Note: every value here is a machine-learned estimate of the named method's result; none was calculated or measured. Some random noise has been added.

The short answer is that the ML-HSE06 binding energy for HfSiO4 (I41/amd) in which a single O vacancy has captured an extra Zr atom between lattice sites (remark: all defects neutral) is about 3.0 eV.
Using ML-r2SCAN, we find that the dopant segregation energy (positive if the dopant prefers the semiconductor interior to every interface site) for P on the Si sublattice at the interface that Si(001) forms with amorphous B0.9Hf0.1O1.55 (remark: an idealized interface; a learned potential made the glass) is -0.59 eV.
We report the ML-r2SCAN segregation energy per atom (most stable interface position minus a position inside the semiconductor) for an extra N atom between lattice sites at the interface of Si(001) with an overlayer of La5Si3 (remark: an idealized interface) as -2.5 eV.
In the ML-HSE06 description of interstitial O and substitutional Fe on the Ge site on neighbouring sites in SiGe, ordered as zinc blende (the real alloy is random) (remark: all defects neutral), the defect-pair binding energy is 0.88 eV.
The value we adopt for the ML-HSE06 pairwise binding energy of a pair of adjacent defects in zinc-blende AlAs comprising interstitial Cr and substitutional S on the As site (remark: all defects neutral) is about -0.09 eV.
